Surrogate-model predictions

Task: estimate the estimated HSE06 result for a single Cl atom replacing O next to an empty La lattice site in rhombohedral LaAlO3 (remark: shallow levels aren't counted).
Answer: +1/0 ionization level above the VBM 0.4 eV

Q: What does surrogate HSE06 give for Cu occupying one Ga site and the Mg_Ga substitutional defect side by side in beta-Ga2O3 (space group C2/m) (remark: shallow levels aren't counted)?
A: The 0/-1 thermodynamic level (from VBM) is 1.15 eV.